Calculated results with some random noise added

Compound & Space group & System & Theory & Remark & Result \\
\hline
Al2O3 & R-3c & Au(i) with charge +1, corundum & approximate HSE06 & - & migration barrier (in all three dimensions) 1.34 eV \\
monoclinic HfO2 & - & C on the O site next to La in place of one Hf atom & approximate HSE06 & the host may rearrange around C_O–La_Hf(+5); C_O–La_Hf(+5) may not be converged; the host may rearrange around C_O(+6); C_O(+6) may not be converged & energy lowering upon pairing, C_O(+6) + La_Hf(-1) → C_O–La_Hf(+5) 2.02 eV \\
wurtzite AlN & - & Zr at an Al site next to a H_i interstitial & approximate HSE06 & - & binding energy, neutral complex from neutral partners 4.09 eV \\
α-quartz SiO2 & P3221 & complex of the Sn_Si substitutional defect and S at a site normally held by O at nearest-neighbour separation & approximate HSE06 & - & charge-conserving binding energy for S_O(+1) + Sn_Si(0) → S_O–Sn_Si(+1) 1.33 eV \\
monoclinic ZrO2 & - & Mg on Zr's site next to Si on Zr's site & approximate HSE06 & the host may rearrange around Mg_Zr–Si_Zr(0) & neutral binding energy 0.85 eV \\
diamond cubic Si & - & Au atom occupying a Si site paired with a Te_Si substitution & approximate HSE06 & at or just beyond a band edge in HSE06 & +2/+1 level, VBM-referenced -0.06 eV \\
alpha-GaN & - & Ca occupying one Ga site and an interstitial Ga atom on neighbouring sites & approximate HSE06 & - & binding energy (positive if they attract) (between neutral defects) 3.83 eV \\
4H-SiC & - & single O interstitial directly beside substitutional F on the C site & approximate HSE06 & at or just beyond a band edge in HSE06 & ε(0/-1) − E_V 3.27 eV \\
cuprite Cu2O & - & interstitial N with charge -1 & approximate r2SCAN & At the lowest form the closed shell isn't the lowest electronic state; In HSE06 the form with 2 unpaired electrons is 0.26 eV lower, and its own barrier is 1.32 eV & rate-limiting migration barrier (in all three dimensions) 0.96 eV \\
SiGe, ordered as zinc blende (the real alloy is random) & - & Hf(i) [0], unpaired electrons: 2 & approximate r2SCAN & If the spin changes on the way, to 0 unpaired electrons, the barrier in HSE06 could be as low as 1.75 eV & kinetic barrier to long-range diffusion (in all three dimensions) 1.94 eV \\
zinc-blende GaAs & F-43m & complex of As replacing a Ga atom and a Ga_As substitution & approximate HSE06 & - & transition level above valence band (0/-2) 0.93 eV \\
YOF & - & Fe in interstitial configuration [+1], rhombohedral, unpaired electrons: 3 & approximate r2SCAN & - & migration energy (within the (0 0 1) plane) 2.59 eV \\
CuAu-type InGaAs2 & - & tellurium at an arsenic site next to a missing indium atom, an ordered alloy & approximate HSE06 & - & CBM-referenced depth of ε(-1/-2) 0.42 eV \\
rutile GeO2 & - & Al_Ge-N_O pair & approximate HSE06 & Al_Ge–N_O(+4) may not be converged; Al_Ge–N_O(+3) has rearranged away from the named sites & +4/+3 thermodynamic level below the CBM 2.97 eV \\